Approximate values from a learned model for materials that may not exist (not simulated directly)

a-Hf-Ta-Si-O (cation ratio Hf:Ta:Si = 81:13:6) was studied in ML-r²SCAN with HSE06's shift (remark: a learned potential made the glass; this method failed a lab check), where its predicted band gap energy by the Tauc method equals 5.12 eV.